Properties predicted by machine learning for known or invented materials

* Cd0.6875Mg0.3125S0.4375Se0.5625/InAs0.375P0.625 heterojunction, strained to InP (001): ML-HSE06 with spin–orbit coupling (remark: this method failed a lab check) electron barrier from the first layer into the second -0.2 eV
* IrAl8Sc3O18 (space group P2_1/m, No. 11): ML-HSE06 estimated band gap 4.0 eV
* trigonal MgO2H2 (0001) on top of trigonal SiO2 (01-11): ML-r2SCAN+rVV10 (remark: this method failed a lab check) work of separation 0.8 J/m²
* Ag8Zn3Mn4Pm3 (space group Cm, No. 8): ML-r²SCAN (remark: 4f levels left out) estimated band gap 0.0 eV
* Au2CaF12 (space group P-4m2, No. 115): ML-r2SCAN+rVV10 mean electron mass 1.8 electron masses
* HoNbO4 (holmium orthoniobate) (space group I4_1/amd, No. 141): ML-r²SCAN bulk modulus 144 GPa
* ZnS/ZnS0.4375Se0.5625 heterojunction, strained to GaAs (001): ML-HSE06 with spin–orbit coupling (remark: this method failed a lab check) hole barrier from the first layer into the second -0.3 eV
* AgRuO3 (space group R-3c), (10-11) surface: an ML model of the study of adsorption in HSE06+D4 (starting from r2SCAN's structures) adsorption energy of O by HSE06+D4 2.3 eV
* Al3Cu on amorphous HfO2: ML-r²SCAN (remark: a learned potential made the glass) unrelaxed work of separation 2.0 J/m²
* Mo3Pu2Si4 (space group P2_1/c, No. 14): ML-r²SCAN plasma frequency 1.6 eV
* V3TaHf2O14 (space group R-3, No. 148), (2-1-16) face: ML-r²SCAN adsorption energy of F by r2SCAN 0.8 eV
* Rh2Pt8PdBe3Mn2 (space group P-4, No. 81): ML-r²SCAN estimated band gap 0.0 eV
* CsBiO2 (space group C2/c), at 300 K: ML-r²SCAN isotopically pure lattice thermal conductivity 1.4 W/(m K)
* Mg3Cs2Br8 (space group C2/m, No. 12): ML-r2SCAN+rVV10 estimated band gap 4.6 eV
* Ta2Se/single-layer ZrS3 junction: ML-r2SCAN+rVV10 unrelaxed work of separation 0.4 J/m²
* Y2Cr2Sb2W3O20 (space group C2/m, No. 12), (100) face: ML-r2SCAN+U+rVV10 ionization potential 6.1 eV